# Learned estimates of DFT results for known or invented materials

When interstitial Li in Mg2PN3 (space group Cmc21) (in the growth that favours it most) is calculated with ML-r²SCAN with HSE06 band edges (remark: further charges may be stable), the formation energy with the Fermi level at midgap is 2.14 eV.
We ran ML-r²SCAN with HSE06 band edges on Al on Ge's site in Cu2ZnGeSe2S2 (space group Pmn21) (in the growth that favours it most) (remark: further charges may be stable) and found that its formation energy with the Fermi level at midgap is 0.28 eV.
When an interstitial B atom in AgCu2PS4 (space group Pmn21, no. 31) (under the most favorable growth conditions for the defect) is calculated with ML-r²SCAN with HSE06 band edges (remark: further charges may be stable), the formation energy with the Fermi level at midgap is 3.21 eV.
When Se on Al's site in AlAsSe4 (space group P-42c) (in the growth that favours it most) is calculated with ML-r²SCAN+rVV10 with HSE06 band edges (remark: further charges may be stable), the formation energy with the Fermi level at midgap is 1.06 eV.
When a Mg dopant on an In site in CuGeInSe4 (space group I-4, no. 82) (under the most favorable growth conditions for the defect) is calculated with ML-r²SCAN+rVV10 with HSE06 band edges (remark: further charges may be stable), the formation energy with the Fermi level at midgap is 0.32 eV.
We ran ML-r²SCAN with HSE06 band edges on Ti on Tl's site in Ta12Ti2Tl2WO40 (space group I-4m2) (in the growth that favours it most) (remark: further charges may be stable) and found that its formation energy with the Fermi level at midgap is -0.31 eV.
We ran ML-r²SCAN+rVV10 with HSE06 band edges on interstitial H in YAgTe2 (space group P-421m) (in the growth that favours it most) (remark: further charges may be stable) and found that its formation energy with the Fermi level at midgap is 1.77 eV.
When a Ge dopant on a Bi site in Bi2O21S6 (space group P-1, no. 2) (under the most favorable growth conditions for the defect) is calculated with ML-r²SCAN+rVV10 with HSE06 band edges (remark: further charges may be stable), the formation energy with the Fermi level at midgap is 1.24 eV.